Output of a DFT surrogate for materials that may not exist (not calculations)

Calculations on substitutional manganese on the vanadium site (Mn_V) in V₂O₅ (space group Cc, #9) with ML-HSE06 (remark: further charges may be stable) yield an ε(0/+1) − E_v of 1.1 eV.
Calculations on TlBaTiTaO₆ (space group R3m, #160) with ML-r2SCANh (remark: without LO-TO splitting) yield a maximum zone-center phonon frequency (no LO-TO splitting) of 838 1/cm.
Calculations on CaZrO₃/YScO₃, (001) orientation, at the in-plane lattice constant of SrTiO₃ with an ML model of a dielectric-dependent hybrid + SOC (remark: this method failed a lab check) yield a CBO (YScO₃ relative to CaZrO₃) of 1.1 eV.
Calculations on Sr8ZnCdTe10 (space group I-4m2) with ML-r2SCAN and r2SCAN+rVV10 yield a static ε_r of 13.
Calculations on In vacancy in In6Ti3TeO18 (space group P1) with ML-HSE06 (remark: further charges may be stable) yield an ε(0/+1) − E_v of 1.4 eV.
Calculations on LiZrNiGa (space group F-43m) with ML-r2SCAN yield an ε_∞ of 21.
With ML-r2SCAN, we obtain for Zn₃Ir₃Ru₄N₁₂O₇ (space group Im3̄, #204) a predicted bandgap energy of 0.0 eV.
With ML-r2SCAN+rVV10, we obtain for non-crystalline Ga₂₀S₂₆Sb₂₅W₂₉ (remark: a learned potential made the glass) a mass density ρ_m of 8.1 g/cm³.
Calculations on V₄Ag₇Au (space group P2/m, #10) with ML-r2SCAN yield a plasma frequency ω_p of 3.3 eV.
With ML-r2SCAN+rVV10 with HSE06 band edges, we obtain for Pnma MgB4(101) on Fm-3m MgO(100) a VBO (MgB₄ relative to MgO) of 4.4 eV.
Calculations on Ra3La2TeO9 (space group P63mc) with ML-r2SCAN+U and HSE06 yield an ε_∞ of 3.8.
Calculations on tetragonal Sr₃Ti₂O₇(001)/tetragonal Ag₂ZnSnS₄(001) with ML-r2SCAN+rVV10 with HSE06 band edges yield a VBO (Sr₃Ti₂O₇ relative to Ag₂ZnSnS₄) of -0.8 eV.